Machine-learning estimates, not calculations

- alpha-Al2O3 (space group R-3c), Be on Al's site next to a vacancy of O: ML-estimated HSE06 E_bind for neutral defects (isolated defects minus complex) 3.97 eV
- hexagonal germanium oxide, S at the O position adjacent to a vanadium interstitial: surrogate HSE06 (remark: shallow levels aren't counted) (2+/3+) thermodynamic transition level above the valence band edge 0.58 eV
- rhombohedral lanthanum aluminum oxide (space group R-3c, #167), Ca–Sc defect pair (Ca_Al–Sc_Al): estimated HSE06 (remark: shallow levels aren't counted) (0/1+) thermodynamic transition level above the valence band edge 0.55 eV
- zinc blende cadmium telluride (space group F-43m, #216), W–Li defect pair (W_Cd–Li_i): ML-HSE06 E_bind for (W_Cd–Li_i)²⁺ from W_Cd¹⁺ + Li_i¹⁺ (isolated defects minus complex) -0.22 eV
- TiO2 (space group P42/mnm), Mo migration by the interstitial mechanism, rutile, charge +2: ML-r²SCAN migration barrier 1.65 eV
- cubic scandium(III) oxide (space group Ia-3, #206), C–Li defect pair (C_Sc–Li_Sc): ML-estimated HSE06 (remark: shallow levels aren't counted) (1+/2+) thermodynamic transition level above the valence band edge 0.55 eV
- diamond cubic Si (space group Fd-3m), Ru on Si's site next to interstitial F: surrogate HSE06 E_bind for neutral defects (isolated defects minus complex) 1.57 eV
- zirconium orthosilicate (ZrSiO4) (space group I41/amd, #141), As–Mn defect pair (As_Zr–Mn_Zr): surrogate HSE06 E_bind for (As_Zr–Mn_Zr)²⁺ from As_Zr¹⁺ + Mn_Zr¹⁺ (isolated defects minus complex) -0.17 eV
- 4H-silicon carbide, Al–F defect pair (Al_Si–F_i): ML-predicted HSE06 E_bind for (Al_Si–F_i)⁰ from Al_Si¹⁻ + F_i¹⁺ (isolated defects minus complex) 1.04 eV
- wurtzite aluminum nitride, As–Hf defect pair (As_N–Hf_Al): ML-predicted HSE06 (remark: shallow levels aren't counted) (1+/2+) thermodynamic transition level above the valence band edge 0.74 eV
- monoclinic hafnium dioxide, Ag–Cu defect pair (Ag_Hf–Cu_i): ML-HSE06 (remark: shallow levels aren't counted) (0/1+) thermodynamic transition level above the valence band edge 0.98 eV
- C54 titanium disilicide, vacancy-assisted diffusion of substitutional La on Ti sites: surrogate r²SCAN migration barrier 4.07 eV
- zircon-type hafnium orthosilicate, Al hopping between interstitial positions, -1 charge state: estimated r²SCAN migration barrier 1.07 eV
- magnesia (MgO) (space group Fm-3m, #225), Fe–Cr defect pair (Fe_Mg–Cr_i): ML-HSE06 E_bind for neutral defects (isolated defects minus complex) 1.04 eV
- zinc blende gallium(III) phosphide, vacancy-assisted diffusion of substitutional Ca on Ga sites, -4 charge state: estimated r²SCAN migration barrier 2.24 eV
- cubic Y2O3 (space group Ia-3), Al on Y's site next to Be on Y's site: ML-estimated HSE06 E_bind for neutral defects (isolated defects minus complex) 0.64 eV